Surrogate-model predictions

[ML-HSE06] 4H-SiC (space group P6_3mc), vacancy–Cl defect pair (V(Si)–Cl(i)): binding energy of the complex (V(Si)^{2-} + Cl(i)^{-} -> (V(Si)-Cl(i))^{3-}, positive if bound) = 3.64 eV
[ML-predicted HSE06] monoclinic HfO2 (space group P2_1/c), F–Li defect pair (F(O)–Li(i)): binding energy of the complex (Fermi level at the host's own trapped hole's level, positive if bound) = -0.19 eV